Estimates from a network trained on simulations for materials that may not exist (not simulated directly).

ML-HSE06 gives ZnTi₂Al₄ in I4₁/amd an estimated bandgap energy of 0.0 eV.

ML-HSE06 predicts that Sr₃HfNbO₇ in Imm2 has an estimated bandgap energy of 0.1 eV.

ML-HSE06 predicts that Li3TaSe4 in I-42m has an estimated bandgap energy of 3.2 eV.

ML-HSE06 predicts that Cu₂Al₂Se₃MoO₁₆ in P1 has an estimated bandgap energy of 2.0 eV.

ML-HSE06 predicts that Zr15V2W31O128 in R3 has an estimated bandgap energy of 3.9 eV.

ML-HSE06+D3 predicts that Ga₁₅PN₁₆ in P6₃mc has an estimated bandgap energy of 1.7 eV.

ML-HSE06 predicts that HgZr₂Br₄ in C2/m has an estimated bandgap energy of 0.7 eV.

ML-HSE06 gives SrCa4O5 in I4/m an estimated bandgap energy of 5.2 eV.

ML-HSE06 gives Ag2UO2(HfO4)2 in C2/m an estimated bandgap energy of 1.8 eV.

ML-GW (G₀W₀@HSE06) gives Ni₂Te₃Se in Pmm2 an estimated bandgap energy of 0.1 eV.

ML-HSE06 gives BaAl(GaO₃)F₂ in C2/c an estimated bandgap energy of 6.2 eV.

ML-HSE06 predicts that LiGe₂Br₅ in C2/m has an estimated bandgap energy of 2.7 eV.

ML-HSE06 gives Cs₄CdS₂ in P6₃/m an estimated bandgap energy of 0.7 eV.

ML-HSE06+D3 gives K₃NaSiGe₃O₁₀ in P2/c an estimated bandgap energy of 5.4 eV.

ML-HSE06 gives LiAgPd2Pt2S8 in Fd-3m an estimated bandgap energy of 0.3 eV.

ML-HSE06 gives Na₆TaN₄ in P6₃mc an estimated bandgap energy of 0.0 eV.

ML-GW (G₀W₀@HSE06) predicts that InFe2N3 in Imm2 has an estimated bandgap energy of 1.7 eV.

ML-HSE06 predicts that RbLiAl8V2O18 in P-3m1 has an estimated bandgap energy of 4.5 eV.

ML-HSE06 predicts that Y₂MgCo₂ in Immm has an estimated bandgap energy of 0.0 eV.

ML-HSE06 predicts that PdIBr4 in P-1 has an estimated bandgap energy of 0.9 eV.

ML-GW (G₀W₀@r2SCAN) predicts that Ti₂Cu₂O₇ in P-1 has an estimated bandgap energy of 1.1 eV.

ML-HSE06 gives MnTaSe₄ in C2/m an estimated bandgap energy of 0.0 eV.

ML-HSE06 gives SnPtSeS₃ in C2/m an estimated bandgap energy of 1.7 eV.

ML-HSE06 gives Sc₄Pd₄Pt in I4/mmm an estimated bandgap energy of 0.0 eV.